Neural-network predictions for materials that may not exist (not simulated directly).

When a Ga-on-Al antisite defect in GaAlO3 (space group R3c) (at the chemical potential limit most favorable to the defect) is calculated with ML-r2SCAN with HSE06 band edges (remark: further charges may be stable), the formation energy with Fermi level in mid gap is 0.1 eV. When Cu(001) on BaWO4(101) (scheelite structure) is calculated with ML-r2SCAN+rVV10 with HSE06 band edges, the electron barrier is 2.4 eV. We ran ML-r2SCAN meta-GGA on YTa6O12 (space group Imm2) and found that its shear modulus is 101 GPa. We ran ML-r2SCAN+rVV10 on a (221)-oriented Sc3SbTe3 surface (space group Pm-3m) and found that its work function is 4.4 eV.